Estimated by a model fitted to DFT

Formula, Method, Remark, W_sep [J/m²]
cubic CoGa(110) deposited on tetragonal Si3Ge(112) [diamond structure (110)], ML-predicted r2SCAN+rVV10, this method failed a lab check: work of separation, 2.55
cubic MgSe2(110) deposited on cubic RuSi(110), ML-predicted r2SCAN+rVV10, -, 1.98
CsCl-type NdCd(100) deposited on monoclinic Co2Al9(001), ML-predicted r2SCAN+rVV10, -, 2.76
rutile IrO2(100) deposited on tetragonal CrO2(110), ML-predicted r2SCAN+rVV10, -, 1.21
Im-3m Nb(110) on I4/mcm Ir3Si(001), ML-predicted r2SCAN+rVV10, -, 6.01
δ-NbN(100) deposited on tetragonal Ta2Si(211), ML-predicted r2SCAN+rVV10, -, 2.82
monoclinic ZrTe3(10-1) deposited on hexagonal AlB2(0001), ML-predicted r2SCAN+rVV10, -, 0.99
chalcopyrite MgGeAs2(110) deposited on orthorhombic KCuO2(010), ML-predicted r2SCAN+rVV10, -, 0.24
body-centered tetragonal In(101) deposited on L12 ScRh3(100), ML-predicted r2SCAN+rVV10, -, 3.55
tetragonal TaAs(001) deposited on hexagonal Ti(0001), ML-predicted r2SCAN+rVV10, -, 3.58
Fm-3m ZrN(100) on Pm-3m MgAu(111), ML-predicted r2SCAN+rVV10, -, 1.58
tetragonal V5Si3(100) deposited on tetragonal Ta4N5(001), ML-predicted r2SCAN+rVV10, -, 3.59
tetragonal Bi2O2Se(112) deposited on monoclinic Ca3V2O8(201), ML-predicted r2SCAN+rVV10, -, 0.56
orthorhombic CsO(011) deposited on hexagonal BaAgP(11-20), ML-predicted r2SCAN+rVV10, -, 0.34
R-3m RbSmO2(10-14) on R3c BiFeO3(11-20), ML-predicted r2SCAN+rVV10, -, 1.33
Co(0001) on Ta-ended TaN(0001) (ε-TaN structure), ML-predicted r2SCAN+rVV10, "this method has passed no lab check, and failed one on pairs that react", 5.69